Machine-learning estimates for possibly hypothetical materials

ML-r2SCAN with HSE06 band edges run on LiCl·H2O (space group Cmcm), substitutional N on the O site (remark: further charges may be stable) finished: (0/-) CTL above the VBM = 3.3 eV